Estimated by a model fitted to DFT

LaCuO3(01-12) (R-3c)/NbAs(001) (I41md) stack by ML-estimated r2SCAN+rVV10 => work per unit area to separate the interface into two free surfaces 6.67 J/m²
BaSnO3(110) (Pm-3m)/YN(100) (Fm-3m) stack by ML-estimated r2SCAN+rVV10 => work per unit area to separate the interface into two free surfaces 1.32 J/m²
MoC(10−10)/Ti(0001) interface by ML-estimated r2SCAN+rVV10 (remark: this method has passed no lab check, and failed one on pairs that react) => reversible work per unit area to separate the interface into two free surfaces 6.37 J/m²
Im-3m V(110) on R-3c AlF3(11-20) by ML-estimated r2SCAN+rVV10 (remark: this method failed a lab check: work of separation) => work per unit area to separate the interface into two free surfaces 1.02 J/m²
Y-terminated YB2(0001)/Pb(001) interface by ML-estimated r2SCAN+rVV10 (remark: this method has passed no lab check, and failed one on pairs that react) => reversible work per unit area to separate the interface into two free surfaces 1.67 J/m²
SmRh(110) (Pm-3m)/YbHg(110) (Pm-3m) stack by ML-estimated r2SCAN+rVV10 => work per unit area to separate the interface into two free surfaces 2.35 J/m²
In(101) on SrO(110) (rock salt structure) by ML-estimated r2SCAN+rVV10 (remark: this method failed a lab check: a work of adhesion's change between two substrates) => reversible work per unit area to separate the interface into two free surfaces 1.31 J/m²
Cu2CdSiTe4(110) (I-42m)/KDyS2(10-14) (R-3m) stack by ML-estimated r2SCAN+rVV10 => work per unit area to separate the interface into two free surfaces 0.47 J/m²
Pm-3m HoMg(110) on I4/mmm Gd2BiO2(103) by ML-estimated r2SCAN+rVV10 => work per unit area to separate the interface into two free surfaces 1.88 J/m²
LiF(001)/CuZn(110) interface by ML-estimated r2SCAN+rVV10 (remark: this method failed a lab check: a work of adhesion's change between two substrates) => reversible work per unit area to separate the interface into two free surfaces 0.34 J/m²
RbLuS2(10-11) (R-3m)/ZnF2(100) (P42/mnm) stack by ML-estimated r2SCAN+rVV10 => work per unit area to separate the interface into two free surfaces 0.67 J/m²
TiRe(110) (Pm-3m)/Sn(110) (I41/amd) stack by ML-estimated r2SCAN+rVV10 => work per unit area to separate the interface into two free surfaces 3.11 J/m²
Fd-3m Fe3O4(100) on C2/m Ga2O3(100) by ML-estimated r2SCAN+rVV10 (remark: this method failed a lab check: work of separation) => work per unit area to separate the interface into two free surfaces 1.57 J/m²
BaMoO3(100) (Pm-3m)/Cu2ZnSnSe4(100) (I-4) stack by ML-estimated r2SCAN+rVV10 (remark: this method failed a lab check: work of separation) => work per unit area to separate the interface into two free surfaces 1.15 J/m²
R-3m MoB2(10-11) on P63/mmc Ti2AlN(10-10) by ML-estimated r2SCAN+rVV10 => work per unit area to separate the interface into two free surfaces 3 J/m²
Ru(0001) on CaSnO3(001) (orthorhombic perovskite structure) by ML-estimated r2SCAN+rVV10 (remark: this method failed a lab check: a work of adhesion's change between two substrates) => reversible work per unit area to separate the interface into two free surfaces 2.29 J/m²
HoHg(100) (Pm-3m)/SrMoO4(112) (I41/a) stack by ML-estimated r2SCAN+rVV10 (remark: this method failed a lab check: work of separation) => work per unit area to separate the interface into two free surfaces 2.31 J/m²
Pm-3m TbMg(100) on Fm-3m PbS(100) by ML-estimated r2SCAN+rVV10 (remark: this method failed a lab check: work of separation) => work per unit area to separate the interface into two free surfaces 2.4 J/m²
Al-terminated LiAlO2(101)/Nb(110) interface by ML-estimated r2SCAN+rVV10 (remark: this method failed a lab check: a work of adhesion's change between two substrates) => reversible work per unit area to separate the interface into two free surfaces 2.07 J/m²
AlGaAs2(112) (P-4m2) [zincblende (110)]/AlGaN2(100) (Pmc21) [wurtzite (11-20)] stack by ML-estimated r2SCAN+rVV10 => work per unit area to separate the interface into two free surfaces 1.28 J/m²
BeSe(111)A (F-43m)/BaMg2P2(0001) (P-3m1) stack by ML-estimated r2SCAN+rVV10 => work per unit area to separate the interface into two free surfaces 0.96 J/m²
TiRu(111) (Pm-3m)/TaN(100) (Fm-3m) stack by ML-estimated r2SCAN+rVV10 => work per unit area to separate the interface into two free surfaces 3.48 J/m²
ScAl3(100) (Pm-3m)/TbN(100) (Fm-3m) stack by ML-estimated r2SCAN+rVV10 (remark: this method failed a lab check: work of separation) => work per unit area to separate the interface into two free surfaces 1.64 J/m²
BaI2(100) (Pnma)/Sr2TiO4(001) (I4/mmm) stack by ML-estimated r2SCAN+rVV10 => work per unit area to separate the interface into two free surfaces 0.27 J/m²
NbIr3(100) (Pm-3m)/Pd3Te2(010) (Cmcm) stack by ML-estimated r2SCAN+rVV10 => work per unit area to separate the interface into two free surfaces 3.65 J/m²
I41/amd TiO2(112) on Pa-3 RuS2(100) by ML-estimated r2SCAN+rVV10 => work per unit area to separate the interface into two free surfaces 1.05 J/m²
P6/mmm VB2(10-12) on Cmce LaOS(110) by ML-estimated r2SCAN+rVV10 (remark: this method failed a lab check: work of separation) => work per unit area to separate the interface into two free surfaces 2.56 J/m²
La(111) (Fm-3m)/LaSb(100) (Fm-3m) stack by ML-estimated r2SCAN+rVV10 => work per unit area to separate the interface into two free surfaces 1.49 J/m²
BeAl2O4(100) (Pnma)/TiO2(101) (P42/mnm) stack by ML-estimated r2SCAN+rVV10 => work per unit area to separate the interface into two free surfaces 2.05 J/m²
HfC(100) (Fm-3m)/Nb2Se(100) (C2/m) stack by ML-estimated r2SCAN+rVV10 => work per unit area to separate the interface into two free surfaces 2.15 J/m²
Fm-3m ScSe(100) on I41/amd TaBO4(110) by ML-estimated r2SCAN+rVV10 (remark: this method failed a lab check: work of separation) => work per unit area to separate the interface into two free surfaces 1.17 J/m²
CuSe2(101) (Pnnm)/AuZn(110) (Pm-3m) stack by ML-estimated r2SCAN+rVV10 => work per unit area to separate the interface into two free surfaces 0.97 J/m²